Neural-network predictions for real and hypothetical materials (not calculations):

1. Cu2Rb3CsSb2 [Pm]: ML-r2SCAN+rVV10 effective mass (holes) 2.53 m_0
2. P63/mmc Pr(0001) on Pnma LaAsTe(101): ML-r2SCAN+rVV10 with HSE06 band edges (remark: this method failed a lab check; 4f levels left out) Ec − EF at the interface -0.03 eV
3. La [P63/mmc], dilute Mn solute: ML-r²SCAN solution energy relative to the elemental solute 0.63 eV
4. CaSb2O7B2 [Pnma]: ML-r²SCAN ε∞ 3.62
5. Si-Ti-Al-O glass (cation ratio Si:Ti:Al = 41:32:27): ML-r2SCAN+rVV10 (remark: a learned potential made the glass) density ρ 2.86 g cm⁻³
6. Zn5OS4 [Cmc21]: ML-r²SCAN effective mass of electrons 0.215 m_0
7. double perovskite YSr2SbO6, Zr incorporated on the Y sublattice (Zr_Y), Δμ at the growth limit of lowest defect ΔHf: ML-r2SCAN with HSE06 band edges (remark: further charges may be stable) ΔHf (EF = E_VBM + Eg/2) -0.34 eV
8. Cu [Fm-3m], isolated Y impurity: ML-r²SCAN solution energy relative to the elemental solute 1.07 eV
9. Rb4Mg3H10 [I4/mmm]: ML-r²SCAN effective mass (holes) 1.46 m_0
10. Ca4Li2Te3Br10 [P4/nmm]: ML-r2SCAN+rVV10 predicted band-gap energy 0.31 eV
11. C20S2F14 [C2/m]: ML-r2SCAN+rVV10 predicted band-gap energy 2.08 eV
12. gallium-silicon-arsenic glass (7 at.% Ga, 19 at.% Si and 74 at.% As): ML-r2SCAN+rVV10 (remark: a learned potential made the glass) density ρ 4.38 g cm⁻³